Machine-learning estimates for materials that may not exist.

When Al4C6Ti9 (P6_3/mmc) is calculated with ML-r2SCAN, the formation energy is -0.84 eV per atom. When the Cu(111)/ZnWO4(010) (wolframite structure) interface is calculated with ML-r2SCAN+rVV10 with HSE06 band edges, the electron barrier is 0.67 eV. We ran ML-r2SCAN with HSE06 band edges on the O(F) defect in FInO3Ra2 (P4/nmm) (remark: further charges may be stable) and found that its transition level above valence band (0/-1) is 0.59 eV. When F on O's site in Cu2O (Pn-3m) is calculated with ML-r2SCAN with HSE06 band edges (remark: further charges may be stable), the transition level above valence band (0/-1) is 0.93 eV. We ran ML-r2SCAN+rVV10 with HSE06 band edges on monolayer MoSSe (Se side down) on Pb(110) (remark: this method failed a lab check) and found that its electron barrier is 0.55 eV. When AsB15Se16 (Cm) is calculated with ML-r2SCAN (remark: without LO-TO splitting), the highest zone-center phonon frequency is 985 cm⁻¹. When BiS2Sb3Te4 (Cc) is calculated with ML-r2SCAN+rVV10 (remark: without LO-TO splitting), the highest zone-center phonon frequency is 253 cm⁻¹. When Ge2MgO8PbTi (C2/c) is calculated with ML-r2SCAN, the hole mass is 2.45 m_e. We ran ML-r2SCAN on Cu2Mo2O5 (C2/m) and found that its bulk modulus is 127 GPa. When the Cl(O) defect in InO4P (P1) is calculated with ML-HSE06 (remark: further charges may be stable), the transition level above valence band (0/-1) is 4.09 eV. We ran an ML model of a dielectric-dependent hybrid+SOC on a β-AlGa0.75In0.25O3/β-Al1.5In0.25Ga0.25O3 heterostructure on β-Al0.25Ga1.75O3(010) (remark: this method failed a lab check) and found that its electron barrier from the first layer into the second is 0.36 eV. When LaLiOS (P4/nmm) is calculated with ML-r2SCAN, the static dielectric constant is 15.4. When Na(110) on C(110) (diamond structure) is calculated with ML-r2SCAN+rVV10 (remark: this method failed a lab check), the work of separation is 1.76 J/m². We ran ML-r2SCAN+U on CoF3 (C2) and found that its hole mass is 11.2 m_e. When Al2B8Be2Co12Ho (P4/nmm) is calculated with ML-r2SCAN, the formation energy is -0.41 eV per atom. We ran ML-r2SCAN on CuGaS8V4 (I-4m2) and found that its bulk modulus is 92 GPa. When the InScZn(0001) surface (P6_3/mmc) is calculated with ML-r2SCAN, the work function is 2.88 eV. We ran ML-r2SCAN on Mg3Pt3ZnIn2 (Amm2) and found that its predicted band gap is 0.00 eV. We ran ML-r2SCAN on La4N3 (C2/m) and found that its predicted band gap is 0.00 eV. When a Na0.5K0.5TaO3/SrSnO3 heterostructure on SrSnO3(001) is calculated with an ML model of a dielectric-dependent hybrid+SOC (remark: this method failed a lab check), the hole barrier from the first layer into the second is 0.54 eV. When amorphous Mo0.11C0.89 (density 2.254 g/cm³) is calculated with ML-r2SCAN+rVV10 (remark: a learned potential made the glass), the formation energy is 0.53 eV/atom. When amorphous Ge0.13Te0.44Se0.43 is calculated with ML-r2SCAN+rVV10 (remark: a learned potential made the glass), the density is 4.96 g/cm³. We ran ML-r2SCAN on GaSSe2Te4 (P2/m) and found that its predicted band gap is 0.00 eV. When Ga2Ge4Mn2Te (I4/mmm) is calculated with ML-r2SCAN, the plasma frequency is 3.80 eV. When amorphous Si55Al45 oxynitride with 16% N is calculated with ML-r2SCAN with HSE06's shift (remark: a learned potential made the glass; this method failed a lab check), the predicted Tauc gap is 5.81 eV. When a dilute solid solution of cobalt in Sb (R-3m) is calculated with ML-r2SCAN+rVV10, the heat of solution from its element is 1.56 eV. We ran ML-r2SCAN on CdF2 (P2_12_12_1) (T = 300 K) and found that its isotopically pure lattice thermal conductivity is 2.35 W/(m K). When the Cu2PtY8(20-3) surface (C2/m) is calculated with ML-r2SCAN, the work function is 3.06 eV. We ran ML-r2SCAN on the O7Pr3Ta(130) surface (Cmcm) (remark: 4f levels left out) and found that its ionization potential is 5.66 eV. We ran ML-HSE06 on Ag3Se8TiY3 (R-3m) and found that its predicted band gap is 1.36 eV. We ran ML-r2SCAN+rVV10 on Ag2Sc2SeTe3 (C2) (T = 300 K) and found that its isotopically pure lattice thermal conductivity is 0.59 W/(m K). When the F(O) defect in GdOPSr (P4/nmm) is calculated with ML-r2SCAN with HSE06 band edges (remark: further charges may be stable), the transition level above valence band (+1/0) is 1.41 eV.